crystal & space group & system & functional & remark & (1+/0) CTL above the VBM [eV] \\
\hline
WTcSe₄ & Cmm2 & Se on the Tc site & ML-HSE & further charges may be stable & 0.19 \\